Learned estimates of DFT results for known or invented materials.

When the (114) surface of Al4SiO8 in P-4m2 (from the bulk band edges) is calculated with ML-r2SCAN, the ionization energy is 8.05 eV.
When the (110) surface plane of strontium oxide in Fm-3m, No. 225 (from the bulk band edges) is calculated with ML-r2SCAN, the ionization energy is 3.98 eV.
We ran ML-HSE06 on the (0001) surface plane of hafnia in R-3m, No. 166 (from the bulk band edges) and found that its ionization energy is 8.59 eV.
We ran ML-r2SCAN on the (100) surface plane of TiO(SeO4) in I-43m, No. 217 (from the bulk band edges) and found that its ionization energy is 9.15 eV.
We ran ML-r2SCAN+rVV10 on the (100) surface plane of ErS2 in Pmma, No. 51 (from the bulk band edges) (remark: 4f levels left out) and found that its ionization energy is 5.59 eV.
When the (11-2) surface plane of Na3FeS3 in P21/c, No. 14 (from the bulk band edges) is calculated with ML-HSE06, the ionization energy is 5.31 eV.
When the (0001) surface of CsTa3O6(SeO3)2 in P-3m1 (from the bulk band edges) is calculated with ML-r2SCAN, the ionization energy is 5.73 eV.
When the (010) surface plane of RaBe(PO4)F in Cc, No. 9 (from the bulk band edges) is calculated with ML-r2SCAN, the ionization energy is 7.38 eV.